Surrogate-model predictions

compound; theory; remark; work per unit area to separate the interface into two free surfaces [J/m²]
tetragonal In(110)/trigonal BaMg2Bi2(10-11) interface; ML-estimated r2SCAN+rVV10; this method failed a lab check: work of separation; 0.63
hexagonal Lu(0001)/cubic NdN(100) interface; ML-estimated r2SCAN+rVV10; this method failed a lab check: work of separation; 1.97
cubic Mo3Al2C(100)/cubic NaBr(100) interface; ML-estimated r2SCAN+rVV10; this method failed a lab check: work of separation; 0.6
cubic Ti3AlN(100)/cubic YPtSb(100) interface; ML-estimated r2SCAN+rVV10; this method failed a lab check: work of separation; 2.42